# Output of a DFT surrogate for materials that may not exist (not first-principles results)

When a dilute Fe dopant in cubic manganese metal in No. 213 is calculated with ML-r²SCAN, the solution energy referenced to the solute's elemental chemical potential is -0.06 eV.

When a dilute Pd dopant in rhombohedral antimony in No. 166 is calculated with ML-r²SCAN+rVV10, the solution energy referenced to the solute's elemental chemical potential is 0.13 eV.